These calculated values have been blurred a little, so none is exact

We ran approximate hybrid DFT (HSE06) on the La$_{\mathrm{Hf}}$-Ta$_{\mathrm{Hf}}$ complex in ferroelectric orthorhombic HfO$_{2}$ and found that its ε(-1/0) − E$_{v}$ is 4.7 eV.